Estimated by a model fitted to DFT

Within ML-DFT (r2SCAN), Mn hopping between interstitial positions in hexagonal SiC (carborundum) [P6$_3$mc, no. 186] (4H, q=+2) is found to have a migration barrier of 2.94 eV.

Within ML-predicted hybrid DFT (HSE06), Sc on Hf's site next to interstitial Fe in monoclinic HfO2 [P21/c] is found to have a binding energy E$_b$ for (Sc$_{\mathrm{Hf}}$-Fe$_{\mathrm{i}}$)$^{0}$ formed from Sc$_{\mathrm{Hf}}^{-}$ + Fe$_{\mathrm{i}}^{+}$ (energy released on pairing) of 0.49 eV.

The Zr–Re complex (ZrSi–ReSi) in β-trisilicon tetranitride [P6$_3$/m, no. 176] was studied in estimated hybrid DFT (HSE06) (remark: shallow levels aren't counted), where its (3-/2-) CTL above the VBM equals 5.46 eV.

Within ML-predicted DFT (r2SCAN), Ta hopping between interstitial positions in monoclinic Al$_2$O$_3$ (aluminum(III) oxide) [C2/m, no. 12] (θ-phase, q=0) is found to have a migration barrier of 0.83 eV.